| Crystal | Symmetry | Case | Method | E_form [eV] |
|---|---|---|---|---|
| Sm2PtZn | P21/m | V_Zn[0], zinc chemical potential at its upper limit | ML-r²SCAN | 1.00 |